Calculated results with some random noise added

Q: What does approximate HSE06 give for Sn occupying one Hf site and Zr occupying one Hf site on neighbouring sites in monoclinic HfO2?
A: The depth of the 0/-2 level below the CBM is 1.01 eV.